# Machine-learning estimates (not simulated directly)

Formula & Symmetry & System & Method & Result \\
\hline
Mg3Y2La4O12 & P31m & - & ML-r2SCAN meta-GGA & isotopically pure average lattice thermal conductivity at 300 K (r2SCAN, BTE) 2.85 W m⁻¹ K⁻¹ \\
MgSnPtS5 & P-3m1 & at 300 K & ML-r2SCAN meta-GGA & phonon thermal conductivity of the isotopically pure crystal 16.4 W m⁻¹ K⁻¹ \\
NbTiCoO6 & P42nm & 300 K & ML-r2SCAN+U & phonon thermal conductivity of the isotopically pure crystal 8.0 W m⁻¹ K⁻¹ \\
In3LiP2S2 & P-4m2 & temperature: 300 & ML-r2SCAN meta-GGA & isotopically pure average lattice thermal conductivity at 300 K (r2SCAN, BTE) 14.6 W m⁻¹ K⁻¹ \\
MgSr2AsP & Cmc21 & - & ML-r2SCAN+rVV10 & isotopically pure average lattice thermal conductivity at 300 K (r2SCAN, BTE) 3.22 W m⁻¹ K⁻¹ \\
Ca3AsBr3 & Pm-3m & at 300 K & ML-r2SCAN+rVV10 & phonon thermal conductivity of the isotopically pure crystal 2.98 W m⁻¹ K⁻¹ \\
Fe17O18 & P-1 & 300 K & ML-r2SCAN meta-GGA & phonon thermal conductivity of the isotopically pure crystal 5.4 W m⁻¹ K⁻¹ \\
SmHfZr4GeTaO16 & P2221 & temperature: 300 & ML-r2SCAN meta-GGA & isotopically pure average lattice thermal conductivity at 300 K (r2SCAN, BTE) 1.60 W m⁻¹ K⁻¹ \\
ScRbO2 & P63/mmc & temperature: 300 & ML-r2SCAN+rVV10 & isotopically pure average lattice thermal conductivity at 300 K (r2SCAN, BTE) 10.3 W m⁻¹ K⁻¹ \\
stannite ZnAg2SiS4 & - & - & ML-r2SCAN meta-GGA & isotopically pure average lattice thermal conductivity at 300 K (r2SCAN, BTE) 1.21 W m⁻¹ K⁻¹ \\
TlInSe2 & I4/mcm & - & ML-r2SCAN+rVV10 & isotopically pure average lattice thermal conductivity at 300 K (r2SCAN, BTE) 0.76 W m⁻¹ K⁻¹ \\
beryllium monosulfide & P3 & temperature: 300 & ML-r2SCAN meta-GGA & isotopically pure average lattice thermal conductivity at 300 K (r2SCAN, BTE) 85 W m⁻¹ K⁻¹ \\